A fitted model's guesses for possibly hypothetical materials (not simulated directly).

crystal, space group, system, theory, remark, result
monolayer Bi2Te3 on RuAl(110), -, -, ML-r2SCAN+rVV10 with HSE06 band edges, this method failed a lab check, electron injection barrier -0.53 eV
Ni₃Sc₂O₅F₂, I4/mmm, "(105) facet, from the bulk band edges", ML-r²SCAN, -, valence band maximum below the vacuum level 5.31 eV
CsTaN2, I-42d, -, ML-G0W0 with spin-orbit coupling, -, estimated energy band gap 3.46 eV
Ba₅NiO₂ (barium nickel oxide), P3̄m1, "neutral Ni vacancy, μ_Ni at the Ni-rich limit", ML-r²SCAN, -, formation energy E_f -0.07 eV
intermetallic CaLa₅Ag₃, P6₃/mcm, -, ML-r²SCAN, -, G-modulus 12.7 GPa
amorphous Ga51Zn49 oxide, -, -, ML-r2SCAN+rVV10, a learned potential made the glass, mass per unit volume 5.30 g/cm3
amorphous Zr63Na27Hf10 oxynitride with 48% N, -, -, ML-r2SCAN+rVV10, a learned potential made the glass, Young modulus 113 GPa
Se, R3̄m, lanthanum dissolved at low concentration, ML-r2SCAN+rVV10, -, solution enthalpy referenced to the pure solute element -3.65 eV